Surrogate-model predictions

monoclinic HfO2 (space group P21/c), Ag_Hf substitutional defect with one Sn atom in place of a host Hf atom as its nearest neighbour; estimated HSE06 (remark: shallow levels aren't counted); -3/-5 level relative to the VBM 5.03 eV
diamond cubic Si (space group Fd-3m), Ag occupying one Si site in the first coordination shell of the Be_i defect; estimated HSE06; pair binding energy at total charge +1 1.45 eV
4H-SiC, nearest-neighbor pair of a Li interstitial and Ti in place of one Si atom; ML-HSE06; binding energy for Ti_Si(0) + Li_i(+1) → Ti_Si–Li_i(+1) 0.48 eV
α-Al2O3, F at a site normally held by O and Ca substituting for Al on neighbouring sites; estimated HSE06; E_B (neutral) 8.02 eV
beta-Ga2O3 (space group C2/m), Li_Ga-Sr_Ga complex; surrogate HSE06; fixed-charge binding energy (q = -1) 1.3 eV
hexagonal La2O3 (space group P-3m1), Ga-on-O substitution and Hf substituting for La side by side; ML-predicted HSE06; association energy for Ga_O(-1) + Hf_La(+1) → Ga_O–Hf_La(0) 1.14 eV
α-quartz SiO2, Te on O's site next to interstitial H; ML-HSE06 (remark: shallow levels aren't counted); transition level for +2/+1 relative to the VBM 0.47 eV
zincite (ZnO), Li-on-Zn substitution next to one Cl atom in an interstitial position; ML-predicted HSE06; complex binding energy with E_F at mid-gap 1.14 eV
monoclinic ZrO2, first-neighbour pair formed by one W atom in place of a host Zr atom and a single Y atom replacing Zr; ML-HSE06; binding energy (positive if they attract) (Fermi level at the host's own trapped hole's level) 0.14 eV